Estimates, from a fitted model

Columns: ML-estimated formation enthalpy [eV/atom]; ML-estimated thermal conductivity k [W/(m K)]; ML-estimated highest zone-center phonon frequency [cm-1]; ML-estimated bulk modulus B [GPa]; ML-estimated Debye characteristic temperature [K]
K$_{3}$AgPt$_{3}$O$_{5}$: -0.98, 2.37, 635, 66, 220
Nd(HF)(BF4)2F: -3.25, 1.63, 1754, 26.4, 280
Y3B (Pm-3n): -0.27, 9.3, 378, 57, 260
Mg$_{5}$Pb$_{3}$: -0.14, 4.91, 205, 38.2, 220
SrLiN: -0.60, 3.42, 611, 60, 370
Au$_{2}$Cl$_{3}$: -0.27, 0.92, 351, 17.0, 110
CuHBrO: -0.78, 3.16, 2503, 33.1, 240
Y(MnSi)$_{6}$: -0.43, 6.7, 460, 159, 660